formula, symmetry, case, functional, remark, result
Fe4RhB3, "Cmcm, orthorhombic", (101)-oriented surface, ML-r2SCAN meta-GGA, -, surface energy 2.32 J/m^2
AgPb gate on a-HfO2, -, -, ML-r2SCAN meta-GGA, a learned potential made the glass, unrelaxed W_sep 0.25 J/m^2
amorphous Fe63Al37 oxide, -, -, ML-r²SCAN+rVV10, a learned potential made the glass, density ρ 4.40 g/cm³
Cs3SbSe4, "R3c, rhombohedral", -, ML-r²SCAN+rVV10, -, electron effective mass m* 0.98 m_e
"Si0.90625Ge0.09375/Si0.375Ge0.625, (001) orientation, at the in-plane lattice constant of Si", -, -, ML-HSE06 with spin–orbit coupling, this method failed a lab check, conduction band lineup (second layer measured from the first layer) 0.20 eV
LiNi4V7, "P-1, triclinic", -, ML-r2SCAN meta-GGA, -, modulus of elasticity in shear 66 GPa
TaSbO5, P4/mnc, -, ML-r2SCAN meta-GGA, -, low-frequency dielectric constant 19.5
garnet-type Ca3In2Si3O12, -, substitutional Ho impurity at the Ca site (HoCa), ML-DD-RSH-CAM, further charges may be stable; 4f levels left out, (+/0) thermodynamic transition level above the valence band edge 6.92 eV
CsCuAsTe2Se, "P2_1/c, monoclinic", -, ML-r2SCAN meta-GGA, -, incompressibility 14.5 GPa
GaTa3N6, Pna21, -, ML-r2SCAN meta-GGA, without LO-TO splitting, highest optical phonon frequency at Γ 887 cm^-1
ZrV3N4, "Pm-3m, cubic", -, ML-r2SCAN meta-GGA, -, incompressibility 256 GPa
ScTiRh4Al2, "P4/mmm, tetragonal", -, ML-r2SCAN meta-GGA, -, predicted Eg 0.00 eV
MgTaNbO6, "P-42_1m, tetragonal", -, ML-r2SCAN meta-GGA, -, electron effective mass m* 1.83 m_e
TiFePt2, "Amm2, orthorhombic", "neutral Pt vacancy (VPt), Pt-rich regime", ML-r2SCAN meta-GGA, -, formation energy 2.45 eV
YAuSnS3, Cmcm, -, ML-r²SCAN+rVV10, -, electron effective mass m* 0.44 m_e
BaGe2O5, Pnma, "Ba migration by the vacancy mechanism, charge: 2, path: the easiest", ML-HSE06 on a learned potential's paths, -, E_mig 1.34 eV